Estimates for ideal, clean interfaces

[ML-estimated r²SCAN+rVV10] LaBi(100)/Ca₃PN(100) stack (remark: this method failed a lab check: work of separation): separation work = 1.28 J m⁻²
[ML-estimated r²SCAN+rVV10] TiO₂(112) [I4₁/amd]/Y₂MoO₆(100) stack: separation work = 1.52 J m⁻²
[ML-estimated r²SCAN+rVV10] Ca₃AsN(100)/CaF₂(110) stack: separation work = 1.27 J m⁻²
[ML-estimated r²SCAN+rVV10] Mo(110) on Bi2O3(−101) (bismite structure) (remark: this method failed a lab check: a work of adhesion's change between two substrates): ideal work of separation (W_sep) = 2.06 J m⁻²
[ML-estimated r²SCAN+rVV10] bcc W(110)/CrSi₂(101̄0) stack (remark: this method failed a lab check: work of separation): separation work = 4.74 J m⁻²
[ML-estimated r²SCAN+rVV10] ScGe(001)/rhombohedral LaAlO₃(112̄0) stack (remark: this method failed a lab check: work of separation): separation work = 1.65 J m⁻²
[ML-estimated r²SCAN+rVV10] RuAl(111)/TaNi₃(010) stack: separation work = 5.68 J m⁻²
[ML-estimated r²SCAN+rVV10] TiW(111) [bcc (111)]/AlB2-type YSi₂(112̄0) stack: separation work = 3.46 J m⁻²